Estimates from a network trained on simulations for known or invented materials (not first-principles results):

When VMnPF [P4/nmm] is calculated with ML-r2SCAN+rVV10, the max. atomic moment is 3.42 μB. When Y3Pa2SiBO13 [Pca21] is calculated with ML-r2SCAN, the maximum e33 over all directions is 0.73 C/m2. We ran ML-r2SCAN on Fe3Zn10 [Fmm2] and found that its free-carrier plasma energy without interband screening is 4.32 eV. We ran ML-r2SCAN on Cu2CdSiTe4 [I-42m] (300 K) and found that its 90% thermal conductivity accumulation frequency is 66.3 cm-1. When Pt2MgSc3Zn4 [P-4m2] is calculated with ML-r2SCAN, the LSPR quality factor −ε′/ε″ (λ = 633 nm) is 0.36. We ran ML-r2SCAN on Zr3Mn5IrPt [I4/mmm] and found that its elastic stiffness C44 is 76.1 GPa. When Cs7Na21V4I12Cl36 [R-3] is calculated with ML-r2SCAN, the net magnetic moment μ is 0.006 μB per atom. When FeMoO4Br [C2/m] is calculated with ML-r2SCAN, the phonon contribution to the Helmholtz free energy (T = 1000 K) is -276 meV/atom. When Bi10Pd3 [R-3m] is calculated with ML-r2SCAN+rVV10, the E_coh with spin-orbit coupling is 2.63 eV per atom. When C4H4F3LiO6Se [P2_1/c] is calculated with ML-r2SCAN, the r2SCAN band gap without spin-orbit coupling is 5.32 eV. When Cu3Au3Al2 [Pmmm] is calculated with ML-r2SCAN, the transverse sound velocity is 1.65 km/s. When a neutral Te vacancy in SrSn4Te5 [Immm] (Te-rich) is calculated with ML-r2SCAN+rVV10, the energy of formation with atoms fixed at their unrelaxed positions is 2.56 eV. We ran ML-r2SCAN on La4Y2Sb2TeO [Pnma] and found that its Im ε_inter at ħω = 2 eV is 7.9. We ran ML-r2SCAN+rVV10 on Au2O(SeO3)2 [Pba2] and found that its TD is 222 K. We ran ML-r2SCAN+U on MgNiAs2O7 [Cc] and found that its estimated Eg^dir is 3.48 eV. We ran ML-r2SCAN on LaGa5Pb [P4/nmm] and found that its elastic stiffness C44 is 22.5 GPa. When Sr4OSe3 [Pmm2] is calculated with ML-r2SCAN+SOC, the valence-band spin-splitting energy is 0.00 meV. We ran ML-r2SCAN on a neutral vacancy on the In sublattice (VIn) in Mg3In4 [R-3] (In-rich) and found that its change in total magnetic moment is 0.01 μB. We ran ML-r2SCAN on Ba2Sc6Ge3 [P-62m] and found that its electrical resistivity times electron mean free path (ρ·λ) for transport along the best axis is 31.8 ×10⁻¹⁶ Ω m². We ran ML-r2SCAN on the (11-20) surface of Al6IrS12 [R-3] and found that its occupied surface-state energy referenced to the valence band top is 0.154 eV. When Cu2SeS [I-42d] is calculated with ML-r2SCAN, the lowest-energy plasmon is 2.0 eV. When TbCo3(BO3)4 [R32] is calculated with ML-r2SCAN, the energy offset between the first and second valence bands is 0.091 eV. When Rb3PuNb5WO19 [P21/m] (at 300 K) is calculated with ML-r2SCAN, the κ_lat (grain size 100 nm) is 1.37 W/m·K. We ran ML-r2SCAN+SOC on NO(PO4) [P21/c] and found that its spin-splitting coefficient α for conduction electrons is 0.0000 eV Å.